Values estimated by a neural network for real and hypothetical materials.

* C1 Sc2 Si1 Sr1 (I4mm, No. 107): ML-DFT (r2SCAN) bulk modulus B_0 72 GPa
* Y5AgS4 (C2/m): ML-DFT (r2SCAN) bulk modulus B_0 86 GPa
* B2Se3 (Cm): ML-DFT (r2SCAN) bulk modulus B_0 29 GPa
* Mn1 Mo1 O6 Te1 (P21212, No. 18): ML-DFT (r2SCAN) bulk modulus B_0 55 GPa
* HfCu5Al7 (Imm2): ML-DFT (r2SCAN) bulk modulus B_0 134 GPa
* K3Y2Nb6Ge (Pm): ML-DFT (r2SCAN) bulk modulus B_0 27 GPa
* Mg2CoWO6 (C2/m): ML-r2SCAN+U bulk modulus B_0 153 GPa
* Ir12 Ta3 Y11 Zn10 (P63/mmc, No. 194): ML-DFT (r2SCAN) bulk modulus B_0 135 GPa
* Ag2 Ca3 Ga4 (C2/m, No. 12): ML-DFT (r2SCAN) bulk modulus B_0 53 GPa
* Y2AlSiSn (P4/mbm): ML-DFT (r2SCAN) bulk modulus B_0 75 GPa
* In2 Lu3 O10 Rb5 (P2/c, No. 13): ML-r2SCAN+rVV10 bulk modulus B_0 95 GPa
* N14 Na28 O20 Sr3 W8 (P-1, No. 2): ML-DFT (r2SCAN) bulk modulus B_0 56 GPa
* Ba3 P2 S8 (P-3m1, No. 164): ML-r2SCAN+rVV10 bulk modulus B_0 39 GPa
* BaSrCr4In2Ge4 (I212121): ML-DFT (r2SCAN) bulk modulus B_0 57 GPa
* F6 Mg1 Sn2 (Pmn21, No. 31): ML-r2SCAN+rVV10 bulk modulus B_0 28 GPa
* Ag5 Se1 (P-62m, No. 189): ML-DFT (r2SCAN) bulk modulus B_0 88 GPa
* CuSnO3 (Pmma): ML-DFT (r2SCAN) bulk modulus B_0 109 GPa
* Ge1 La1 (Cmcm, No. 63): ML-DFT (r2SCAN) bulk modulus B_0 65 GPa
* Ca2Ti6Al5Ga4Cu (C2): ML-DFT (r2SCAN) bulk modulus B_0 92 GPa
* K4 La1 Mo2 O32 Tc3 W6 (C2/c, No. 15): ML-DFT (r2SCAN) bulk modulus B_0 105 GPa
* Ho2TiC (Immm): ML-DFT (r2SCAN) bulk modulus B_0 75 GPa
* Ga1 La4 O3 (P63/mmc, No. 194): ML-DFT (r2SCAN) bulk modulus B_0 91 GPa
* Ba15 O21 Sb1 Sc3 (Ibam, No. 72): ML-r2SCAN+rVV10 bulk modulus B_0 84 GPa
* Ga3 Y1 Zn4 (C2/m, No. 12): ML-DFT (r2SCAN) bulk modulus B_0 80 GPa